In1 S6 Sm3 (Pnnm)
functional: ML-r2SCAN
effective mass of a hole (m*h): 1.2 m_0

C2 In1 Na1 S6 (P6₃/m), (10-12) surface plane
functional: ML-r²SCAN+rVV10
surface formation energy: 0.3 J m-2

amorphous SiO₂/HfO₂ stack with an oxide layer whose cations are 75% strontium and 25% silver
functional: ML-r2SCAN
remark: a learned potential made the glass; this method failed a lab check; the HfO2 is largely crystalline
ΔVth: -1.25 V

Ge1 Lu2 O5 (C2/c)
functional: ML-r2SCAN
remark: without LO-TO splitting
highest Γ-point phonon frequency: 848 cm-1

Fr2RuBr6 (Fm-3m)
functional: ML-r²SCAN+rVV10
electron band mass: 7 m_0

Ag1 Au3 Pd2 Y3 (P-62m)
functional: ML-r2SCAN
plasma energy: 4.0 eV

As1 Ga1 O6 Y2 (P2₁/c)
functional: ML-HSE06
electronic contribution to the dielectric constant: 4.5

HgAl2Te4 (R-3m), (0001) surface, from the bulk band edges
functional: ML-r²SCAN+rVV10
ionisation energy: 4.7 eV

Li1 Mn2 Pd3 (P4/mmm)
functional: ML-r2SCAN
plasma energy: 3.5 eV

Cu1 Hf2 Zr1 (P4/mmm), (112) surface plane
functional: ML-r2SCAN
surface formation energy: 2.0 J m-2

Nb₆C₅ on top of InAlP₂(110)
functional: ML-r2SCAN
interfacial energy: 1.1 J m-2

Au1 Cs2 H2 (Cmce), (010) surface plane
functional: ML-PBEsol
electron work function: 1.9 eV

CuAl on top of ZnO(10-10)
functional: ML-r²SCAN with HSE06 band edges
remark: this method failed a lab check
electron injection barrier: -0.4 eV

amorphous SiO₂/HfO₂ stack with an oxide layer whose cations are 75% strontium and 25% gallium
functional: ML-r2SCAN
remark: a learned potential made the glass; this method failed a lab check; the HfO2 is largely crystalline
ΔVth: -0.89 V

Ba2 O5 Re1 (Pnma)
functional: ML-evGW0
predicted band gap: 1.4 eV

Ga3 Hf5 (P6₃/mcm)
functional: ML-r2SCAN
plasma energy: 2.4 eV